Machine-learning estimates for real and hypothetical materials (not calculations)

| crystal | space group | theory | result |
|---|---|---|---|
| Nd4 Te3 Zn1 | Cmmm | ML-r2SCAN | minimum plasma frequency 2.05 eV |
| tetragonal HgCdTe2(001) [zincblende (100)]/cubic CdSe(100) | - | ML-r²SCAN+rVV10 | interface dipole Δ -0.46 eV |